Surrogate-model predictions:

When ZnGaInTeSe₃ (space group #1) is calculated with ML-r2SCAN+rVV10 and r2SCAN, the electron polaron binding is 9 meV.
We ran ML-r²SCAN on chalcopyrite zinc tin antimonide and found that its electron polaron binding is 0 meV.
We ran ML-r2SCAN+rVV10 and r2SCAN on MgCd₂ZnSe₄ (space group #82) and found that its electron polaron binding is 14 meV.
We ran ML-r²SCAN on HfZrGe2O8 (space group I-4m2) and found that its electron polaron binding is 135 meV.